According to ML-r2SCAN+rVV10, C<sub>5</sub>H<sub>4</sub>NNb in Fdd2 has a distance to the next conduction band of 0.01 eV.

At the ML-r²SCAN level, Zr<sub>11</sub>Nb<sub>6</sub>GeMoN<sub>17</sub> in P3m1 shows a reflectance (450 nm) of 49.8 %.

At the ML-r2SCAN with HSE06 band edges level, neodymium incorporated on the strontium sublattice in CsSrF<sub>3</sub> (cesium strontium trifluoride) in Pnma (under the most favorable growth conditions for the defect) (remark: further charges may be stable) shows a formation energy with Fermi level at valence band top (charge -1) of 9.45 eV.

According to ML-r²SCAN, NaTlCl<sub>4</sub> in P3<sub>1</sub>21 has a longitudinal sound speed of 2.53 km/s.